{"compound": "PdPt", "space_group": "Amm2", "system": "(120) surface", "method": "ML-RPBE", "adsorption energy of H by RPBE [eV]": -0.45}
{"compound": "amorphous Ge–Sb–Te (5 at.% Ge, 31 at.% Sb and 64 at.% Te)", "method": "an ML model of a learned potential", "density [g/cm³]": 5.98}
{"compound": "Li2Ce3Y3Se8", "space_group": "C2/m, monoclinic", "method": "ML-r²SCAN, from the Fermi surface", "mean plasma frequency [eV]": 2.82}
{"compound": "ZrTe3", "space_group": "P21/m, monoclinic", "method": "ML-r²SCAN+rVV10", "remark": "without LO-TO splitting", "highest zone-center phonon frequency [cm⁻¹]": 217}